Estimates, from a fitted model

compound | ML-estimated lattice thermal conductivity [W/mK]
CeHfSb$_{3}$ = 2.16
Pr$_{0.9}$Fe$_{3.6}$Cr$_{0.4}$Sb$_{12}$ = 1.20
Eu$_{0.0588}$Sr$_{0.9212}$Fe$_{4}$As$_{12.08}$ (Im$\bar{3}$, #204) = 3.63
ScAu$_{0.94}$Pd$_{0.06}$Sn = 6.9
Bi$_{2}$YbZn$_{2}$ = 2.15
Ce$_{0.91}$Fe$_{4}$Sb$_{11.96}$P$_{0.01}$ = 1.58
Nd0.85Fe3.95Sb12Os0.05 = 1.21
In$_{0.1}$Ga$_{0.9}$As = 16.8
NiSb$_{2}$Te = 2.63
Bi0.58Sb1.42Te3 = 1.05
Sr$_{0.94}$Fe$_{4}$Sb$_{12.04}$Sn$_{0.04}$ = 1.71
AlGeNi (R$\bar{3}$m, #166) = 7.7
Co$_{2}$Ho$_{5}$Sb = 2.91
Cu$_{2}$HgO$_{4}$Sn = 3.27
OSeTi = 3.83
CoPbTi = 5.5